Machine-learning estimates, not calculations

Calculations on ScGe₂(010)/TbZn(100) with estimated r2SCAN+rVV10 yield a work of separation of 2.86 J/m².
Calculations on CrSb(0001)/HoTl(100) with estimated r2SCAN+rVV10 yield a work of separation of 2.53 J/m².
Calculations on P4/mmm TiAl(101) on R-3c Ni3C(01-12) with estimated r2SCAN+rVV10 yield a work of separation of 4.49 J/m².
With estimated r2SCAN+rVV10, we obtain for WSi₂(001)/Sc₂C(01-11) a work of separation of 3.96 J/m².
Calculations on Ir₂Si(001)/Ti₃InN(111) with estimated r2SCAN+rVV10 yield a work of separation of 4.59 J/m².
Calculations on TbN(100)/CaMg₂N₂(10-11) with estimated r2SCAN+rVV10 yield a work of separation of 1.47 J/m².
Calculations on Pm-3m HfRu(110) on P42/mnm TiO2(110) with estimated r2SCAN+rVV10 (remark: this method failed a lab check: work of separation) yield a work of separation of 2.7 J/m².
With estimated r2SCAN+rVV10, we obtain for TiRu(111)/Cu₃Sn(021) a work of separation of 3.72 J/m².
Calculations on NaInS₂(10-11)/HfSe₂(0001) with estimated r2SCAN+rVV10 yield a work of separation of 0.24 J/m².
Calculations on PtCoO₂(01-12)/ZrTe₃(001) with estimated r2SCAN+rVV10 yield a work of separation of 0.87 J/m².
Calculations on Au(111) on HfO2(111) (baddeleyite structure) with estimated r2SCAN+rVV10 (remark: this method failed a lab check: a work of adhesion's change between two substrates) yield a work of separation of 0.68 J/m².
With estimated r2SCAN+rVV10, we obtain for P63/m Nb3Te4(10-10) on F-43m BN(100) (remark: this method failed a lab check: work of separation) a work of separation of 1.71 J/m².